# Estimates from a network trained on simulations

| formula | space group | theory | ε2^inter(5 eV) |
|---|---|---|---|
| Al4AuCaSi2 | R-3m, no. 166 | ML-r2SCAN | 8.41 |
| Ir9Rh3Fe4 | Cm, no. 8 | ML-r2SCAN | 6.95 |
| Pd2Mg2BaB | P4/mmm, no. 123 | ML-r2SCAN | 4.08 |
| ordered Cd0.75Zn0.25 | P63/mmc, no. 194 | ML-r2SCAN | 1.04 |
| Sn3CoMn2 | P4/mmm, no. 123 | ML-r2SCAN | 10.2 |
| Mg6Sr6Ca | Immm, no. 71 | ML-r2SCAN | 1.87 |
| RuNbBaGe2 | I-4m2, no. 119 | ML-r2SCAN | 8.02 |
| Pt4Sr3B4 | Immm, no. 71 | ML-r2SCAN | 5.44 |
| Hf3Si6Ge12Os3Ru2 | P-31m, no. 162 | ML-r2SCAN | 17.1 |
| GaZn2Mg8 | Immm, no. 71 | ML-r2SCAN | 1.19 |
| Hf4Ca8Y | I4/mmm, no. 139 | ML-r2SCAN | 3.17 |
| CrAl2 | Fddd | ML-r2SCAN | 13.0 |
| LaSrSi22 | P21/c, no. 14 | ML-r2SCAN | 13.8 |
| SrSc2LiPt2 | P-3m1 | ML-r2SCAN | 8.04 |
| CrY4Se3 | I4/mmm, no. 139 | ML-r2SCAN | 6.58 |
| Ag5ZnSc4 | C2/m | ML-r2SCAN | 6.85 |
| PdCo2Ti3 | P4/mmm, no. 123 | ML-r2SCAN | 10.2 |
| Ga2RuSr | P-6, no. 174 | ML-r2SCAN | 5.04 |
| Au9Cu3Ta4Y8 | I4/m, no. 87 | ML-r2SCAN | 7.16 |
| ZnPd2FeBa4 | P-6m2, no. 187 | ML-r²SCAN+rVV10 | 2.61 |
| SnPt9Ti2 | P4/mmm, no. 123 | ML-r2SCAN | 7.61 |
| PdSn7Sr2 | P3m1, no. 156 | ML-r2SCAN | 5.03 |
| Zn2AlIr | P4/mmm, no. 123 | ML-r2SCAN | 10.9 |
| Pt3NbCa2Ge4 | P-4m2, no. 115 | ML-r2SCAN | 7.28 |